Estimated by a model fitted to DFT

With ML-predicted r2SCAN+rVV10, we obtain for FePt(101) (P4/mmm) with a LaCuO₃(11-20) (R-3c) overlayer a work of separation W_sep of 2.46 J m⁻².
With ML-predicted r2SCAN+rVV10, we obtain for Imma BaAg2(011) on R-3c Zr3O(11-23) a work of separation W_sep of 1.92 J m⁻².
Calculations on Na(110) bonded to MoN(10−11) (δ-MoN structure) with ML-predicted r2SCAN+rVV10 (remark: this method has passed no lab check, and failed one on pairs that react) yield a work of separation W_sep of 1.43 J m⁻².
With ML-predicted r2SCAN+rVV10, we obtain for AlN(10-10) (P6₃mc) with a Nb₃Te(110) (Pm-3n) overlayer (remark: this method failed a lab check: work of separation) a work of separation W_sep of 2.73 J m⁻².
With ML-predicted r2SCAN+rVV10, we obtain for Ru(0001) (P6₃/mmc) with a TaSe₃(001) (P2₁/m) overlayer a work of separation W_sep of 2.04 J m⁻².
With ML-predicted r2SCAN+rVV10, we obtain for Rb₂O(111) (Fm-3m) with a MgCu₂(111) (Fd-3m) overlayer (remark: this method failed a lab check: work of separation) a work of separation W_sep of 1.39 J m⁻².
With ML-predicted r2SCAN+rVV10, we obtain for Mo(110) bonded to C(001) (diamond structure) (remark: this method failed its lab check) a work of separation W_sep of 4.22 J m⁻².
Calculations on Cmcm Nb2B3(010) on F-43m ScPdSb(100) with ML-predicted r2SCAN+rVV10 (remark: this method failed a lab check: work of separation) yield a work of separation W_sep of 2.55 J m⁻².
With ML-predicted r2SCAN+rVV10, we obtain for Ni₃P(110) (I-4) with an IrO₂(110) (P4₂/mnm) overlayer a work of separation W_sep of 1.95 J m⁻².
With ML-predicted r2SCAN+rVV10, we obtain for Sc(0001) bonded to LaGaO₃(120) (orthorhombic perovskite structure) (remark: this method failed a lab check: a work of adhesion's change between two substrates) a work of separation W_sep of 3.06 J m⁻².
With ML-predicted r2SCAN+rVV10, we obtain for SnO₂(101) (P4₂/mnm) with an Ag₃Sn(001) (Pmmn) overlayer (remark: this method failed a lab check: work of separation) a work of separation W_sep of 1.13 J m⁻².
With ML-predicted r2SCAN+rVV10, we obtain for Fm-3m YSe(100) on Fm-3m TaC(100) a work of separation W_sep of 1.29 J m⁻².
With ML-predicted r2SCAN+rVV10, we obtain for BaMoO₄(112) (I4₁/a) with a MgTe(11-20) (P6₃mc) overlayer a work of separation W_sep of 0.65 J m⁻².
With ML-predicted r2SCAN+rVV10, we obtain for Fm-3m GeTe(100) on Fm-3m MgS(100) a work of separation W_sep of 0.29 J m⁻².
With ML-predicted r2SCAN+rVV10, we obtain for Cmcm V2B3(010) on I4/mmm Sr4P2O(101) (remark: this method failed a lab check: work of separation) a work of separation W_sep of 1.44 J m⁻².
Calculations on P63/mmc MoTe2(0001) on R-3m BaSiF6(11-20) with ML-predicted r2SCAN+rVV10 yield a work of separation W_sep of 0.22 J m⁻².